Surrogate-model predictions for possibly hypothetical materials (not first-principles results)

## GaWBe2 in #225
ML-r2SCAN results
spin-orbit-corrected formation energy per atom: 0.11 eV atom⁻¹

## Pb2NbSc3C2 in #156
ML-r2SCAN results
volume-specific absorption cross-section σ_abs/V of a small sphere in H₂O (400–700 nm): 16.1 μm²/μm³

## In2Sc4SbAs in #10
ML-r2SCAN+rVV10 results
elastic modulus c12: 45 GPa

## CaTeO4 (calcium tellurate) in #14
ML-r2SCAN results
minimum lattice contribution to the thermal conductivity: 1.42 W m⁻¹ K⁻¹

## In3Rb2As5O14 in #188
ML-r2SCAN+rVV10 results
mh* along c: 3.9 m₀

## Mg2Sr2NaO2F5 in #139
ML-r2SCAN+rVV10 results
θ_Debye: 529 K

## IrCaBa3Se6 in #167
ML-r2SCAN results
bulk modulus: 49 GPa

## Al6SiAu6 in #3
ML-r2SCAN results
calculated density: 9.9 g/cm³